ML-r2SCAN with HSE06 band edges gives a nitrogen vacancy (VN) in C3 Li1 N3 O4 (space group C2/m) (remark: further charges may be stable) a (0/1-) thermodynamic transition level above the valence band edge of 1.49 eV. ML-GW (G₀W₀@r2SCAN) gives Cd3BeTe4 (space group I-42m) a predicted bandgap of 2.33 eV. ML-r2SCAN+rVV10 predicts that the Cu1 Na2 Sb1 (100) surface (space group Cmcm) has an ionisation energy of 2.55 eV. ML-r²SCAN gives the (10-11) surface of Hf12C8Sb8Te (space group R-3m) a WF of 4.28 eV. ML-r²SCAN gives Ba1 Ca2 Mg2 O14 Ru2 Sn2 (space group P3̄) a static dielectric constant of 18.9. ML-r²SCAN predicts that largely disordered Cd on amorphous SiO2 (remark: a learned potential made the glass) has an unrelaxed Wad of 0.12 J/m^2. ML-r2SCAN+U gives K2Co(SeO4)2·2H2O (space group P-1) a bulk modulus of 34.2 GPa. ML-r²SCAN gives Sc2Zn16Si (space group R3m) a ρ(300 K) of 21.1 uOhm cm. ML-HSE06+SOC predicts that GaAs₀.₆₈₇₅Sb₀.₃₁₂₅/In₀.₂₅Al₀.₁₂₅Ga₀.₆₂₅As, pseudomorphic on GaAs(001) (remark: this method failed a lab check) has a ΔEv (GaAs₀.₆₈₇₅Sb₀.₃₁₂₅ relative to In₀.₂₅Al₀.₁₂₅Ga₀.₆₂₅As) of 0.44 eV. ML-HSE predicts that the S9 V3 Y1 (100) surface (space group P2₁/m) (from the bulk band edges) has an ionisation energy of 6.39 eV. ML-r2SCAN+rVV10 gives NaBaNbSe4 (space group P21/m) an average electron effective mass of 1.30 mₑ. ML-r2SCAN, quasi-harmonic to first order gives N4 Tm1 Zr2 (space group Cmcm) a direction-averaged linear expansion coefficient αL(300 K) computed with the r2SCAN functional of 7.7 ppm/°C.